(H3O)NO3·2H2O (space group P212121); ML-r2SCAN+rVV10 shifted to the HSE06 gap; predicted onset–gap separation (E_onset − E_gap): 0.100 eV
BiLaO3Se3Tl2 (space group Pnma); ML-r2SCAN shifted to the HSE06 gap; predicted onset–gap separation (E_onset − E_gap): 0.213 eV
C10H9ClN4Se (space group P-1); ML-r2SCAN+rVV10 shifted to the HSE06 gap; predicted onset–gap separation (E_onset − E_gap): 0.056 eV
BaS3V (space group Pnma); ML-r2SCAN shifted to the HSE06 gap; predicted onset–gap separation (E_onset − E_gap): 0.106 eV
AsGeIr (space group P1); ML-r2SCAN shifted to the HSE06 gap with spin–orbit coupling; predicted onset–gap separation (E_onset − E_gap): 0.315 eV
Al10As7Ga5Sb8 (space group C2); ML-r2SCAN+rVV10 shifted to the HSE06 gap; predicted onset–gap separation (E_onset − E_gap): 0.337 eV
HgO (space group I4/m); ML-r2SCAN shifted to the HSE06 gap; predicted onset–gap separation (E_onset − E_gap): 0.552 eV
BaF12Ga3K (space group C2/c); ML-r2SCAN+U shifted to the HSE06 gap; predicted onset–gap separation (E_onset − E_gap): 0.250 eV
CdK2MgN2 (space group P-4m2); ML-r2SCAN+rVV10 shifted to the HSE06 gap; predicted onset–gap separation (E_onset − E_gap): 0.159 eV
CdCl4CsRb (space group Cmme); ML-r2SCAN+rVV10 shifted to the HSE06 gap; predicted onset–gap separation (E_onset − E_gap): 0.246 eV
Cs2LiNbTe4 (space group I-42m); ML-r2SCAN+rVV10 shifted to the HSE06 gap; predicted onset–gap separation (E_onset − E_gap): 0.088 eV
CsReO4 (space group P21/c); ML-r2SCAN shifted to the HSE06 gap; predicted onset–gap separation (E_onset − E_gap): 0.028 eV
Cl4Sn (space group P21212); ML-r2SCAN+rVV10 shifted to the HSE06 gap; predicted onset–gap separation (E_onset − E_gap): 0.081 eV
Dy3BeAlSe7 (space group P63); ML-r2SCAN shifted to the HSE06 gap (remark: 4f levels left out); predicted onset–gap separation (E_onset − E_gap): 0.249 eV
CsHO6P2 (space group C2/c); ML-r2SCAN shifted to the HSE06 gap; predicted onset–gap separation (E_onset − E_gap): 0.797 eV
Ba4LiMo2N7 (space group P2/c); ML-r2SCAN shifted to the HSE06 gap; predicted onset–gap separation (E_onset − E_gap): 0.162 eV
Cl7F21MgTa4Zn3 (space group Ima2); ML-r2SCAN shifted to the HSE06 gap; predicted onset–gap separation (E_onset − E_gap): 0.059 eV
C12H24ILiO6 (space group R-3); ML-r2SCAN+rVV10 shifted to the HSE06 gap; predicted onset–gap separation (E_onset − E_gap): 0.099 eV
BaO6RhTc (space group P312); ML-r2SCAN shifted to the HSE06 gap; predicted onset–gap separation (E_onset − E_gap): 0.085 eV
Tl2InGaF6 (space group R3); ML-r2SCAN shifted to the HSE06 gap; predicted onset–gap separation (E_onset − E_gap): 0.165 eV
Br6Rb2Re (space group I4/m); ML-r2SCAN+U+rVV10 shifted to the HSE06 gap; predicted onset–gap separation (E_onset − E_gap): 0.230 eV
K5Ti2F13 (space group Cm); ML-r2SCAN shifted to the HSE06 gap; predicted onset–gap separation (E_onset − E_gap): 0.057 eV
Ag2Cr2VS6 (space group C2/m); ML-r2SCAN shifted to the HSE06 gap; predicted onset–gap separation (E_onset − E_gap): 0.156 eV
F8NpPbTl2 (space group P2/m); ML-r2SCAN+rVV10 shifted to the HSE06 gap; predicted onset–gap separation (E_onset − E_gap): 0.310 eV